Estimated by a model fitted to DFT

compound	method	remark	work of interfacial separation [J/m^2]
film of fcc Pb(111) on trigonal HfS2(0001)	estimated r2SCAN+rVV10	this method failed a lab check: work of separation	0.48
film of hexagonal Pt2B(10-10) on cubic Mo3Ge(100)	estimated r2SCAN+rVV10	-	4.27
P4/mbm YB4(100) on F-43m GaAs(111)A	estimated r2SCAN+rVV10	this method failed a lab check: work of separation	2.24
film of fcc Pt(111) on cubic Rb2TeCl6(111)	estimated r2SCAN+rVV10	this method failed a lab check: work of separation	0.5